Machine-learning estimates, not calculations

formula	space group	system	method	migration barrier [eV]
3C-silicon carbide	-	interstitial vanadium diffusion, q=+3	estimated r2SCAN meta-GGA	2.95
tetragonal zirconia	-	V_Zr-mediated Ga_Zr diffusion, q=-5	ML-HSE06 hybrid DFT	2.56
BeO	P63mc	Sr migration by the vacancy mechanism, wurtzite, on Be's site, paired with a vacancy of Be, charge -2	ML-estimated r2SCAN meta-GGA	2.4
α-quartz germanium dioxide	-	Asᵢ diffusion, q=+5	ML-estimated r2SCAN meta-GGA	1.52